Machine-learning estimates:

We ran ML-r2SCAN with HSE06's shift on amorphous bismuth aluminum oxide (Al/(Bi+Al) = 0.33) (remark: a learned potential made the glass; this method failed a lab check) and found that its estimated E_Tauc is 3.32 eV.
When a-ZnGeWSnOx (Zn:Ge:W:Sn = 52:31:11:6) is calculated with ML-r2SCAN with HSE06's shift (remark: a learned potential made the glass; this method failed a lab check), the estimated E_Tauc is 3.68 eV.